TlZr4Se8 (thallium zirconium selenide) (#216) by ML-r²SCAN => color coordinate L* 65
Nd4Sc9Sb3Te8 (R-3m) by ML-r²SCAN => color coordinate L* 59